| formula | space group | case | theory | isotope-pure lattice thermal conductivity (LTC) [W/m-K] |
|---|---|---|---|---|
| Ba₂CeGaS₅ | Cmc2₁, no. 36 | for T = 300 K | ML-r²SCAN+rVV10 | 2.0 |